Approximate values from a learned model:

With ML-r2SCAN, we obtain for Mg14CuSi in P-6m2 a formation enthalpy of 0.0 eV atom⁻¹.
Calculations on an amorphous SiO2/HfO2 stack with an oxide layer whose cations are 50% lutetium and 50% protactinium with ML-r2SCAN (remark: a learned potential made the glass; this method failed a lab check; the HfO2 is largely crystalline) yield a threshold-voltage change (ΔVTH) of -0.09 V.
With ML-r2SCAN, we obtain for MgSnN2 in Pna2_1 a high-frequency relative permittivity of 5.5.
With ML-r2SCAN, we obtain for the (0001) surface of BiIn3Te6 in P3 an ionization energy of 5.4 eV.